tetragonal Hf₃TiSi₄O₁₆ (P-4m2, #115) was studied in ML-r2SCAN (remark: without LO-TO splitting), where its top zone-centre optical mode equals 1005 cm^-1.
Within ML-HSE06, triclinic Zn₂FeCuPt₅Au (P1, #1) is found to have an estimated band gap Eg of 0.0 eV.
Ir3Cr on amorphous ZrO2 was studied in ML-r2SCAN (remark: a learned potential made the glass), where its unrelaxed Wad equals 2.4 J/m^2.
orthorhombic Na₂Au₃Co₅ (Cmc2₁, #36) was studied in ML-r2SCAN, where its bulk modulus equals 79 GPa.